ML-r2SCAN+rVV10 gives a WB(001)/triclinic HfZrO4(101) [baddeleyite (-101)] stack (remark: this method failed a lab check) an interfacial work of separation of 1.7 J m⁻².
ML-r2SCAN+rVV10 predicts that a KBr(100)/BiS(100) (Fm-3m) stack (remark: this method failed a lab check) has an interfacial work of separation of 0.3 J m⁻².
ML-r2SCAN+rVV10 gives a NbC(100)/Y2SiO5(10-1) stack (remark: this method failed a lab check) an interfacial work of separation of 1.0 J m⁻².
ML-r2SCAN+rVV10 predicts that a BaS(100)/HfW2(100) stack (remark: this method failed a lab check) has an interfacial work of separation of 1.8 J m⁻².
ML-r2SCAN+rVV10 predicts that a Pt(110)/KPrS2(10-14) stack (remark: this method failed a lab check) has an interfacial work of separation of 1.9 J m⁻².
ML-r2SCAN+rVV10 predicts that Fm-3m NaCl(100) on Cmcm Pd3Te2(021) (remark: this method failed a lab check) has an interfacial work of separation of 0.4 J m⁻².
ML-r2SCAN+rVV10 predicts that an AlB2-type YSi2(11-20)/CoPt(001) stack (remark: this method failed a lab check) has an interfacial work of separation of 3.8 J m⁻².
ML-r2SCAN+rVV10 gives a Zr2InN(0001)/Al6Ge5(10-11) stack (remark: this method failed a lab check) an interfacial work of separation of 3.3 J m⁻².
ML-r2SCAN+rVV10 gives a LaB6(111)/MgO(100) stack (remark: this method failed a lab check) an interfacial work of separation of 0.7 J m⁻².
ML-r2SCAN+rVV10 gives a Cu2GeTe3(010)/rhombohedral Ga2S3(01-12) stack (remark: this method failed a lab check) an interfacial work of separation of 0.4 J m⁻².
ML-r2SCAN+rVV10 gives I-43m Li3NbO4(110) on Fm-3m CaSe(100), fit 2 (remark: this method failed a lab check) an interfacial work of separation of 0.5 J m⁻².
ML-r2SCAN+rVV10 gives I4/mmm MoSi2(110) on P-6m2 ZrTe(11-20) (remark: this method failed a lab check) an interfacial work of separation of 2.3 J m⁻².
ML-r2SCAN+rVV10 predicts that a BiF3(101)/AlN(11-20) stack (remark: this method failed a lab check) has an interfacial work of separation of 2.0 J m⁻².
ML-r2SCAN+rVV10 predicts that an Al5C3N(0001)/TlF3(010) stack (remark: this method failed a lab check) has an interfacial work of separation of 2.1 J m⁻².
ML-r2SCAN+rVV10 predicts that a TiSi(001)/RuSb2(010) stack (remark: this method failed a lab check) has an interfacial work of separation of 1.8 J m⁻².
ML-r2SCAN+rVV10 predicts that a Ta2N(10-10)/CdZnTe2(112) [zincblende (110)] stack (remark: this method failed a lab check) has an interfacial work of separation of 1.7 J m⁻².